# Learned estimates of DFT results

Formula & Symmetry & System & Theory & Remark & Result \\
\hline
PrMn$_2$Sb$_2$ (112) surface & P4/nmm & - & an ML model of the study of adsorption in HSE06+D4 (starting from r²SCAN's structures) & - & HSE06-D4 E$_{ad}$ of H -0.51 eV \\
Ta$_2$OsCo (110) surface & Fm$\bar{3}$m & - & ML-r2SCAN & - & electron work function 4.62 eV \\
Y$_4$IrPd$_3$ (001) surface & Pmm2 & - & ML-r2SCAN & - & ΔE$_{ads}$(CH$_3$) at the r²SCAN level 0.22 eV \\
Zr$_6$Zn$_4$CoSi$_2$Pb$_4$ (11$\bar{2}$0) surface & R3m & - & ML-r2SCAN & - & electron work function 4.06 eV \\
Mg(CN)$_2$ & P$\bar{4}$3m & $\mathrm{N_{Mg}}$ & ML-r²SCAN with HSE06 band edges & further charges may be stable & (0/−) CTL above the VBM 3.16 eV \\
La in hcp Co at 750 K & - & - & ML-r2SCAN & - & Gibbs free energy of grain boundary segregation -1.80 eV \\
hexagonal La (0001)/MnS (100) junction & - & - & ML-r²SCAN+rVV10 & this method failed a lab check & separation work 1.72 J/m2 \\
Sr$_2$Ga$_3$Ge & Pmm2 & - & ML-r2SCAN & - & formation enthalpy -0.64 eV per atom \\
a-Hf$_{32.2}$Sc$_{3.2}$O$_{55.6}$N$_9$ & - & - & ML-r²SCAN with HSE06's shift & a learned potential made the glass; this method failed a lab check & predicted Tauc gap energy E$_T$ 4.14 eV \\
NiFe$_2$F$_8$ & C2 & - & ML-r²SCAN+U & - & predicted band-gap energy 3.08 eV \\
a-Si$_{16.9}$Mg$_{13.4}$Y$_9$O$_{60.7}$ & - & - & ML-HSE06 & a learned potential made the glass & predicted gap with tail states 5.52 eV \\
AlZr$_2$Se$_6$ & P$\bar{1}$ & neutral $\mathrm{V_{Se}}$, Se-rich & ML-r2SCAN & - & defect formation energy 0.64 eV \\